Estimates for ideal, clean interfaces

* hexagonal CdSe(10$\bar{1}$0)/tetragonal Ag$_{4}$SiO$_{4}$(101): estimated r2SCAN+rVV10 work of separation per unit area 1 J m-2
* L12 NbRh$_{3}$(100)/cubic LaZn(110): estimated r2SCAN+rVV10 work of separation per unit area 3.8 J m-2
* Al(111) on TiAl-ended Ti3AlC(001) (antiperovskite structure): estimated r2SCAN+rVV10 (remark: this method has passed no lab check, and failed one on pairs that react) interface separation energy 2.4 J m-2
* hexagonal Pm(0001)/zircon-type HfSiO$_{4}$(101): estimated r2SCAN+rVV10 (remark: this method failed a lab check: work of separation) work of separation per unit area 1.7 J m-2
* c-BN(110)/rhombohedral CuGaO$_{2}$(01$\bar{1}$2): estimated r2SCAN+rVV10 work of separation per unit area 0.6 J m-2
* tetragonal FePd(001)/rock-salt MgO(100): estimated r2SCAN+rVV10 (remark: this method failed a lab check: work of separation) work of separation per unit area 1.6 J m-2
* P63/mcm Ti5Si3(10-10) on I-42d SiO2(110): estimated r2SCAN+rVV10 (remark: this method failed a lab check: work of separation) work of separation per unit area 2.7 J m-2
* bcc Na(100)/cubic RbCl(100): estimated r2SCAN+rVV10 (remark: this method failed a lab check: work of separation) work of separation per unit area 0.1 J m-2
* cubic CuI(111)A/zinc-blende AlSb(111)A: estimated r2SCAN+rVV10 work of separation per unit area 0.7 J m-2
* cubic TaC(100)/hexagonal Dy(10$\bar{1}$1): estimated r2SCAN+rVV10 work of separation per unit area 2.8 J m-2
* Y(0001) on MgWO4(010) (wolframite structure): estimated r2SCAN+rVV10 (remark: this method failed a lab check: a work of adhesion's change between two substrates) interface separation energy 2.3 J m-2
* cubic NiAl(110)/orthorhombic Cu$_{2}$GeTe$_{3}$(010): estimated r2SCAN+rVV10 work of separation per unit area 1.2 J m-2
* cubic NiAl(110)/tetragonal CoPt(100): estimated r2SCAN+rVV10 work of separation per unit area 3.5 J m-2
* cubic ZrRh$_{3}$(110)/cubic BaMoO$_{3}$(100): estimated r2SCAN+rVV10 work of separation per unit area 2.8 J m-2
* A15 Nb$_{3}$Au(110)/orthorhombic Y$_{3}$Ge$_{4}$(001): estimated r2SCAN+rVV10 work of separation per unit area 3.1 J m-2
* orthorhombic Pd$_{7}$Se$_{4}$(010)/rhombohedral RbHoS$_{2}$(0001): estimated r2SCAN+rVV10 (remark: this method failed a lab check: work of separation) work of separation per unit area 0.4 J m-2
* P63/mcm Nb5N6(10-10) on Fm-3m ZrB12(100): estimated r2SCAN+rVV10 work of separation per unit area 4 J m-2
* rhombohedral PdCoO$_{2}$(01$\bar{1}$2)/marcasite-type CuSe$_{2}$(001): estimated r2SCAN+rVV10 work of separation per unit area 1.3 J m-2
* hexagonal BeO(0001)A/monoclinic ZnSiO$_{3}$(100): estimated r2SCAN+rVV10 work of separation per unit area 1.8 J m-2
* MAX-phase Ti$_{2}$AlN(0001)/trigonal ZrS$_{2}$(0001): estimated r2SCAN+rVV10 (remark: this method failed a lab check: work of separation) work of separation per unit area 2.6 J m-2
* hexagonal MnSb(10$\bar{1}$1)/orthorhombic Sr$_{2}$PdO$_{3}$(001): estimated r2SCAN+rVV10 (remark: this method failed a lab check: work of separation) work of separation per unit area 1 J m-2
* Fm-3m ScSb(100) on Fm-3m Rb2Te(110): estimated r2SCAN+rVV10 (remark: this method failed a lab check: work of separation) work of separation per unit area 0.4 J m-2
* Pm-3m ErMg(100) on P42/mnm CrO2(110): estimated r2SCAN+rVV10 work of separation per unit area 4.8 J m-2
* antiperovskite Ti$_{3}$AlN(100)/hexagonal LaSeF(10$\bar{1}$0): estimated r2SCAN+rVV10 (remark: this method failed a lab check: work of separation) work of separation per unit area 1 J m-2
* hexagonal NiSb(0001)/MAX-phase Ti$_{2}$AlN(0001): estimated r2SCAN+rVV10 work of separation per unit area 4.3 J m-2
* hexagonal Nb$_{2}$AlC(0001)/trigonal Li$_{2}$CeN$_{2}$(0001): estimated r2SCAN+rVV10 (remark: this method failed a lab check: work of separation) work of separation per unit area 1 J m-2
* cubic YMg(110)/trigonal Ti$_{2}$O(01$\bar{1}$1): estimated r2SCAN+rVV10 work of separation per unit area 2.3 J m-2
* orthorhombic CaTi$_{2}$O$_{4}$(001)/orthorhombic SrCO$_{3}$(100): estimated r2SCAN+rVV10 (remark: this method failed a lab check: work of separation) work of separation per unit area 1.1 J m-2
* cubic GeTe(100)/cubic NbRuSb(100): estimated r2SCAN+rVV10 work of separation per unit area 2 J m-2
* Cmc21 ZrGeTe4(010) on I-42d CdSnP2(110): estimated r2SCAN+rVV10 work of separation per unit area 0.3 J m-2
* Fm-3m Th(111) on Pnma MoGe2(001): estimated r2SCAN+rVV10 work of separation per unit area 3.6 J m-2
* tetragonal YSi$_{2}$(101)/cubic SrHg(100): estimated r2SCAN+rVV10 work of separation per unit area 1.7 J m-2